O₈H₁₂Cl₄N₄S₂Zn (space group P1̄)
functional: ML-r2SCAN+rVV10 shifted to the HSE06 gap
Abbe number (νd): 55.8

Ba3TiF10 (space group Cmcm)
functional: ML-r2SCAN shifted to the HSE06 gap
Abbe number (νd): 68

C₁₃H₉ClAs₂O₄ (space group P1̄)
functional: ML-r2SCAN+rVV10 shifted to the HSE06 gap
Abbe number (νd): 20.9

Li₁₀H₅Ag₂N₃O₄ (space group P1̄)
functional: ML-r2SCAN+rVV10 shifted to the HSE06 gap
Abbe number (νd): 15.5

C₇H₄CoO₂Se (space group C2/c)
functional: ML-r2SCAN+rVV10 shifted to the HSE06 gap
Abbe number (νd): 13.5

FrCsLiI₄Cl₅ (space group Pc)
functional: ML-r2SCAN shifted to the HSE06 gap + SOC
Abbe number (νd): 6.8

KAg₃Ru₂(SO₄)₆ (space group P1̄)
functional: ML-r2SCAN shifted to the HSE06 gap
Abbe number (νd): 11.2

ordered KBa₁.₅Sr₁.₅OsO₆ (space group Cm)
functional: ML-r2SCAN shifted to the HSE06 gap
Abbe number (νd): 14.5

B32H30N2O8 (space group R3)
functional: ML-r2SCAN+rVV10 shifted to the HSE06 gap
Abbe number (νd): 35.2

Cu2SnO4 (space group Fdd2)
functional: ML-r2SCAN shifted to the HSE06 gap
Abbe number (νd): 10.3

CaZn3(CO3)4 (space group P1)
functional: ML-r2SCAN+U shifted to the HSE06 gap
Abbe number (νd): 60.9

Li₅Y₅Si₄N₁₂ (space group P4̄b2)
functional: ML-r2SCAN shifted to the HSE06 gap
Abbe number (νd): 22.3